Predictions of a model fitted to DFT for real and hypothetical materials (not first-principles results):

With ML-r2SCAN, we obtain for Cs₃ZnIn₃IrF₁₅ [P6₃, no. 173] a K_0 of 40.1 GPa.
With ML-r²SCAN+rVV10, we obtain for Ca7Bi3N2 [I4/mmm] a K_0 of 50.7 GPa.
Calculations on ordered Hf₀.₇₅Ti₀.₂₅As [R-3m, no. 166] with ML-r2SCAN yield a K_0 of 130 GPa.
With ML-r²SCAN+rVV10, we obtain for Ca4Mg3Al5 [P63/mmc] a K_0 of 47.4 GPa.
Calculations on CsKSb [R-3m, no. 166] with ML-r²SCAN+rVV10 yield a K_0 of 14.1 GPa.
Calculations on ZnTaRu₂ [I-42m, no. 121] with ML-r2SCAN yield a K_0 of 240 GPa.
With ML-r²SCAN+rVV10, we obtain for Au5CoSb2 [Pnma] a K_0 of 106 GPa.
With ML-r2SCAN, we obtain for IrGe₂ [Fm-3m, no. 225] a K_0 of 159 GPa.
With ML-r2SCAN, we obtain for La₂Ta₂Al₅BiAu₂ [P23, no. 195] a K_0 of 102 GPa.
Calculations on Gd₂OsAg [P4/mmm, no. 123] with ML-r2SCAN yield a K_0 of 86 GPa.
With ML-r2SCAN, we obtain for NaZn(CO₃)F [P-6c2, no. 188] a K_0 of 80 GPa.
Calculations on Mo₃IBr₃ [R-3, no. 148] with ML-r2SCAN yield a K_0 of 14.4 GPa.